Approximate values from a learned model for materials that may not exist:

| Compound | Symmetry | Theory | Minimum unscreened plasma energy over polarizations [eV] |
|---|---|---|---|
| La6As3P2Cu | C2/m | ML-r²SCAN+rVV10 | 1.6 |
| Y6Sn2AsSe3 | Amm2 | ML-r²SCAN+rVV10 | 2.6 |
| Y12Al5P20Au23 | P4_2/mmc | ML-DFT-r2SCAN | 1.4 |
| Mg6ZnGa8Ir2Au3 | R-3m | ML-DFT-r2SCAN | 4.1 |
| PtAlO2 | P63/mmc | ML-DFT-r2SCAN | 0.6 |
| Y3Ti11 | Immm | ML-DFT-r2SCAN | 1.6 |
| Cu4Rh2La3 | C2/m | ML-DFT-r2SCAN | 2.7 |
| Ca4ZnGa4SiPt3Rh | P63mc | ML-DFT-r2SCAN | 2.6 |
| La2MgAu3Zn4 | P-4m2 | ML-r²SCAN+rVV10 | 3.8 |
| BiPt2B2 | I4/mmm | ML-DFT-r2SCAN | 3.6 |
| Co2Mn3 | C2/c | ML-DFT-r2SCAN | 2.1 |
| NbCrRhPt | Pmmm | ML-DFT-r2SCAN | 4.9 |